A fitted model's guesses for real and hypothetical materials

InGeSe<sub>3</sub> (space group P-31m)
functional: ML-r2SCAN+rVV10 shifted to the HSE06 gap
n<sub>o</sub>(589 nm): 3.5

NiTi(BO3)2 (space group R-3)
functional: ML-r2SCAN+U shifted to the HSE06 gap
n<sub>o</sub>(589 nm): 2.1

Sr<sub>4</sub>BiAsO (space group I4mm)
functional: ML-r2SCAN shifted to the HSE06 gap with spin–orbit coupling
n<sub>o</sub>(589 nm): 3.2

CsTaW6S14 (space group P63)
functional: ML-r2SCAN+rVV10 shifted to the HSE06 gap
n<sub>o</sub>(589 nm): 3.5